## F-43m BP(110) on Pbca PdSe2(001)
ML-r2SCAN+rVV10 results
remark: this method failed a lab check
work of separation: 0.6 J/m²

## CsCl-type YbPd(111) on α-Ti3AlC2(0001)
ML-r2SCAN+rVV10 results
remark: this method failed a lab check
work of separation: 3.5 J/m²

## cubic Nb3Al2C(100) on cubic K2Se(110), lattice match 2
ML-r2SCAN+rVV10 results
remark: this method failed a lab check
work of separation: 1.1 J/m²

## Immm V3B4(001) on Fd-3m YPt2(100)
ML-r2SCAN+rVV10 results
remark: this method failed a lab check
work of separation: 3.7 J/m²

## Fm-3m ScSb(100) on Fm-3m K2Pt(111)
ML-r2SCAN+rVV10 results
remark: this method failed a lab check
work of separation: 0.5 J/m²

## C2/m NbAs2(001) on P-3m1 La2O3(0001)
ML-r2SCAN+rVV10 results
remark: this method failed a lab check
work of separation: 1.6 J/m²

## body-centered tetragonal In(110) on tetragonal Mo5Si3(110), lattice match 3
ML-r2SCAN+rVV10 results
remark: this method failed a lab check
work of separation: 2.5 J/m²

## trigonal Sc2C(0001) on CrB-type TaB(111)
ML-r2SCAN+rVV10 results
remark: this method failed a lab check
work of separation: 3.6 J/m²

## fluorite-type PrH2(111) on cubic ZrN(100)
ML-r2SCAN+rVV10 results
remark: this method failed a lab check
work of separation: 1.4 J/m²

## cubic ScAl3(100) on orthorhombic SrZnO2(101)
ML-r2SCAN+rVV10 results
remark: this method failed a lab check
work of separation: 1.5 J/m²

## I4/mmm La2BiO2(101) on F-43m AlSb(111)B, fit 2
ML-r2SCAN+rVV10 results
remark: this method failed a lab check
work of separation: 1.3 J/m²

## rhombohedral Ti2O3(0001) on trigonal GeO2(10-11)
ML-r2SCAN+rVV10 results
remark: this method failed a lab check
work of separation: 2.8 J/m²